Machine-learning estimates, not calculations

compound & space group & system & theory & remark & result \\
\hline
zinc-blende GaAs & F-43m & Nb on Ga's site next to interstitial Li & ML-HSE & - & binding energy (positive if they attract) (Nb_Ga(+2) + Li_i(+1) → Nb_Ga–Li_i(+3)) -0.55 eV \\
β-Ga$_2$O$_3$ & - & Mn$_{\mathrm{i}}$–Li$_{\mathrm{Ga}}$ pair & ML-HSE & shallow levels aren't counted & transition level below conduction band (+1/0) 1.89 eV \\
α-Al$_2$O$_3$ & - & Cr$_{\mathrm{i}}$–F$_{\mathrm{O}}$ pair & ML-HSE & - & binding energy (positive if they attract) (F_O(-1) + Cr_i(-1) + e⁻ → F_O–Cr_i(-3)) 1.71 eV \\
ZnS & F-43m & migration of the Sc$_{\mathrm{Zn}}$–V$_{\mathrm{Zn}}$ pair, zinc-blende, charge state -1 & ML-estimated HSE & - & migration barrier 1.44 eV \\
h-BN & P63/mmc & interstitial Cl next to interstitial Na & ML-estimated HSE & - & binding energy (positive if they attract) (Fermi level at the valence band's top) -0.7 eV \\
diamond-cubic Ge & Fd-3m & interstitial Li next to interstitial O & ML-HSE & - & binding energy (positive if they attract) (Li_i(+1) + O_i(0) → Li_i–O_i(+1)) 0.38 eV \\
α-quartz SiO2 & P3221 & Cu on Si's site next to Sc on Si's site & ML-predicted HSE & shallow levels aren't counted & transition level above valence band (0/-1) 1.66 eV \\
Ir & - & migration of the B$_{\mathrm{Ir}}$–V$_{\mathrm{Ir}}$ pair & ML-predicted r²SCAN & - & migration barrier 1.58 eV \\
ZrO2 & P42/nmc & Fe migration by the interstitial mechanism, tetragonal, charge 0 & estimated HSE & - & migration barrier 1.36 eV \\
InGaZnO$_4$ & P2/m & Sn$_{\mathrm{Zn}}$–Mg$_{\mathrm{Zn}}$ pair, an ordered alloy & ML-estimated HSE & - & binding energy (positive if they attract) (Mg_Zn(0) + Sn_Zn(+2) → Mg_Zn–Sn_Zn(+2)) 0.01 eV \\
baddeleyite-type HfO$_2$ & - & Ta$_{\mathrm{Hf}}$–As$_{\mathrm{Hf}}$ pair & surrogate HSE & - & binding energy (positive if they attract) (As_Hf(+1) + Ta_Hf(+1) → As_Hf–Ta_Hf(+2)) 0.03 eV \\
Si & - & Ni$_{\mathrm{i}}$ diffusion, charge state +2 & ML-HSE & - & migration barrier 0.71 eV \\
AlN & P63mc & Bi migration by the interstitial mechanism, wurtzite, charge 0 & surrogate r²SCAN & - & migration barrier 1.28 eV \\
4H-SiC & P63mc & Ga on Si's site next to Ge on C's site & estimated HSE & - & binding energy (positive if they attract) (Fermi level at mid-gap) -0.2 eV \\
GaN & - & Ba$_{\mathrm{Ga}}$–As$_{\mathrm{N}}$ pair & ML-predicted HSE & shallow levels aren't counted & transition level above valence band (0/-1) 1.56 eV \\
CdTe & F-43m & Ge migration by the vacancy mechanism, zinc-blende, on Cd's site, paired with a vacancy of Cd, charge 0 & ML-r²SCAN & - & migration barrier 1.81 eV \\
rutile GeO$_2$ & - & Fe$_{\mathrm{i}}$–C$_{\mathrm{O}}$ pair & ML-HSE & shallow levels aren't counted & transition level above valence band (+2/+1) 1.84 eV \\
GaP & - & Sn$_{\mathrm{Ga}}$–K$_{\mathrm{Ga}}$ pair & ML-HSE & - & binding energy (positive if they attract) (between neutral defects) 2.08 eV \\
rutile SnO$_2$ & - & Sr$_{\mathrm{Sn}}$–In$_{\mathrm{Sn}}$ pair & ML-predicted HSE & - & binding energy (positive if they attract) (In_Sn(-1) + Sr_Sn(-2) → In_Sn–Sr_Sn(-3)) -0.81 eV \\
C & Fd-3m & Pt$_{\mathrm{C}}$–Al$_{\mathrm{C}}$ pair & ML-estimated HSE & - & binding energy (positive if they attract) (between neutral defects) 2.86 eV \\
c-In$_2$O$_3$ & - & H$_{\mathrm{i}}$–Li$_{\mathrm{In}}$ pair & surrogate HSE & shallow levels aren't counted & transition level above valence band (0/-1) 0.86 eV \\
2H-WS2 & P63/mmc & Ge on W's site next to interstitial Cr & estimated HSE & - & binding energy (positive if they attract) (Ge_W(-2) + Cr_i(+1) → Ge_W–Cr_i(-1)) 1.31 eV \\